Approximate values: calculated results with some random noise added.

If you need the valence band step from the second layer to the first layer for CdSe/CdS0.125Se0.875 on InP(110), approximate HSE06+SOC gives about 0.05 eV.
Result for Al0.5Ga0.5N/GaN on Al0.5Ga0.5N(0001) (remark: this method failed a lab check: barrier for holes), approximate HSE06+SOC level, valence band step from the second layer to the first layer: about -0.40 eV.
Density functional theory with approximate HSE06+SOC puts the valence band step from the second layer to the first layer for InAs/Cd0.375Mg0.625Se on GaAs0.1875Sb0.8125(110) at about 1.48 eV.
Q: What is the approximate HSE06+SOC valence band step from the second layer to the first layer for the In<sub>0.75</sub>Ga<sub>0.25</sub>As<sub>0.8125</sub>P<sub>0.1875</sub>/InP heterojunction grown on InP(110)? A: about 0.38 eV.
For a system consisting of the AlAs/AlAsP (P fraction 0.5625) heterojunction grown on GaAs(001), the approximate HSE06+SOC valence band step from the second layer to the first layer is 0.05 eV.
In this work, the valence band step from the second layer to the first layer for the SiGe (Ge fraction 0.8125)/Ge heterojunction grown on Si(001) at the approximate HSE06+SOC level is 0.0 eV.
For In0.25Al0.75N/In0.0625Al0.375Ga0.5625N on GaN(0001) (remark: this method failed a lab check: barrier for holes), we find the approximate HSE06+SOC valence band step from the second layer to the first layer to be -0.12 eV.
Next is the InGaSb (In fraction 0.3125)/In<sub>0.875</sub>Al<sub>0.125</sub>As<sub>0.75</sub>Sb<sub>0.25</sub> heterojunction grown on GaSb(110), where approximate HSE06+SOC puts the valence band step from the second layer to the first layer at about 0.21 eV.
Approximate HSE06+SOC | the GaSb/In<sub>0.6875</sub>Ga<sub>0.3125</sub>As<sub>0.6875</sub>Sb<sub>0.3125</sub> heterojunction grown on GaSb(110) | valence band step from the second layer to the first layer | about 0.50 eV
Using approximate HSE06+SOC, we find that the valence band step from the second layer to the first layer for the InPSb (Sb fraction 0.0625)/AlPSb (Sb fraction 0.6875) heterojunction grown on InP<sub>0.9375</sub>Sb<sub>0.0625</sub>(110) is about -0.37 eV.
Turning to the InAlAs (In fraction 0.375)/InAlAs (In fraction 0.875) heterojunction grown on InP(001), the approximate HSE06+SOC valence band step from the second layer to the first layer amounts to -0.11 eV.
Property: valence band step from the second layer to the first layer; system: the InGaP (In fraction 0.3125)/AlGaAs (Al fraction 0.1875) heterojunction grown on GaAs(001); approximate HSE06+SOC value: about -0.20 eV.
Checked the approximate dielectric-dependent hybrid+SOC valence band step from the second layer to the first layer for Sr0.5Pb0.5SnO3/CaZrO3 on Sr0.5Pb0.5SnO3(001) and got 0.89 eV.
In this work, the valence band step from the second layer to the first layer for BaZr0.25Ti0.75O3/SrZr0.75Hf0.25O3 on BaZr0.25Ti0.75O3(001) at the approximate dielectric-dependent hybrid+SOC level is about 0.54 eV.
For the InAs/AlGaSb (Al fraction 0.4375) heterojunction grown on InAs(001), the approximate HSE06+SOC valence band step from the second layer to the first layer is about -0.46 eV.
